Surrogate-model predictions

{"formula": "zincblende boron arsenide", "case": "Y–P defect pair (Y_B–P_B)", "xc": "estimated hybrid DFT (HSE06)", "remark": "shallow levels aren't counted", "transition level above valence band (+2/+1) [eV]": 0.99}
{"formula": "cuprite copper(I) oxide", "case": "Cr–La defect pair (Cr_i–La_Cu)", "xc": "surrogate hybrid DFT (HSE06)", "remark": "shallow levels aren't counted", "transition level above valence band (+1/0) [eV]": 1.59}
{"formula": "sapphire (aluminum oxide)", "case": "Y–Sn defect pair (Y_Al–Sn_Al)", "xc": "ML-hybrid DFT (HSE06)", "remark": "shallow levels aren't counted", "transition level above valence band (-2/-3) [eV]": 8.1}
{"formula": "B1 magnesium oxide", "case": "Fe–Ba defect pair (Fe_Mg–Ba_Mg)", "xc": "ML-predicted hybrid DFT (HSE06)", "remark": "shallow levels aren't counted", "transition level above valence band (+2/+1) [eV]": 0.62}
{"formula": "HZO", "sg": "Pc", "case": "Ta–Fe defect pair (Ta_Hf–Fe_Zr), ordered mixed crystal", "xc": "estimated hybrid DFT (HSE06)", "remark": "shallow levels aren't counted", "transition level above valence band (+3/+2) [eV]": 0.33}
{"formula": "wurtzite GaN", "sg": "P63mc", "case": "Sn on Ga's site next to interstitial Ni", "xc": "ML-predicted hybrid DFT (HSE06)", "remark": "shallow levels aren't counted", "transition level above valence band (+2/+1) [eV]": 1.21}
{"formula": "tetragonal germania", "case": "Li–Ca defect pair (Li_i–Ca_Ge)", "xc": "ML-predicted hybrid DFT (HSE06)", "remark": "shallow levels aren't counted", "transition level above valence band (+1/0) [eV]": 0.67}
{"formula": "monoclinic HfO2", "sg": "P21/c", "case": "B on Hf's site next to S on O's site", "xc": "surrogate hybrid DFT (HSE06)", "remark": "shallow levels aren't counted", "transition level above valence band (-2/-3) [eV]": 5.53}